These calculated values have been blurred a little, so none is exact

monoclinic HfO2 (P21/c), complex of titanium substituting for hafnium and silicon substituting for hafnium by approximate HSE06 → complex binding energy (energy released on pairing) for (Si_{Hf}–Ti_{Hf})′′ formed from Si_{Hf}′ + Ti_{Hf}′ 0.55 eV
ZrO2 (P21/c), Ga migration by the vacancy mechanism, monoclinic, on Zr's site, paired with a vacancy of Zr, charge -5 by approximate r2SCAN (remark: The guest and the vacancy have formal charges of one sign, so they may repel, and be kept together only by the definition) → Em along [0 1 0] 2.38 eV
wurtzite GaN (P63mc), As on N's site next to Mg on Ga's site by approximate HSE06 (remark: As_N–Mg_Ga can rearrange into a lower defect) → complex binding energy (energy released on pairing) for neutral defects 1.02 eV
alpha-Al2O3 (R-3c), complex of a hydrogen interstitial defect and carbon substituting for oxygen by approximate HSE06 (remark: the host may rearrange around C_O–H_i(-3)) → complex binding energy (energy released on pairing) for (C_{O}–H_{i})′′′ formed from C_{O}′′ + H_{i}′ -0.6 eV
La2O3 (P-3m1), S migration by the interstitial mechanism, hexagonal, charge +2 by approximate r2SCAN → migration barrier in the (0 0 1) plane 0.98 eV
HfZrO4 (Pc), Ga on Hf's site next to Ta on Hf's site, an ordered alloy by approximate HSE06 → complex binding energy (energy released on pairing) for neutral defects 3.87 eV
Ga2O3 (C2/m), In migration by the interstitial mechanism, β-phase, charge +3 by approximate r2SCAN (remark: In r2SCAN a form with the displaced host atom further from the guest, or the host further rearranged, lies up to 0.2 eV below the lowest compact form) → Em along [0 1 0] 1.31 eV
4H-SiC (P63mc), complex of titanium substituting for silicon and chlorine substituting for carbon by approximate HSE06 → complex binding energy (energy released on pairing) for (Cl_{C}–Ti_{Si})^••• formed from Cl_{C}^••• + Ti_{Si}^× 1.57 eV
c-Si, complex of a fluorine interstitial defect and a carbon interstitial defect by approximate HSE06 → (0/-) thermodynamic transition level above the valence band edge 0.83 eV
MgO (Fm-3m), titanium substituting for magnesium by approximate HSE06 → (+/0) thermodynamic transition level below the conduction band edge 2.2 eV
wurtzite AlN (P63mc), complex of interstitial nitrogen and zirconium substituting for aluminum by approximate HSE06 → complex binding energy (energy released on pairing) for (Zr_{Al}–N_{i})^× formed from Zr_{Al}^• + N_{i}′ 1.69 eV
hafnon (HfSiO4), complex of antisite silicon on the hafnium sublattice and fluorine substituting for oxygen by approximate HSE06 → complex binding energy (energy released on pairing) for neutral defects 2.75 eV